ML-r2SCAN+rVV10 predicts that BeIrSbSe₂ (Pca2₁) (remark: without LO-TO splitting) has a highest zone-center phonon of 514 cm⁻¹.

ML-DFT (r2SCAN) gives NbMnB₂ (Pnma) (remark: without LO-TO splitting) a highest zone-center phonon of 771 cm⁻¹.

ML-hybrid DFT (HSE06) gives CuPdO₂ (Amm2) (remark: without LO-TO splitting) a highest zone-center phonon of 657 cm⁻¹.

ML-r2SCAN+U gives ScZrTaO₆ (P4₂nm) (remark: without LO-TO splitting) a highest zone-center phonon of 831 cm⁻¹.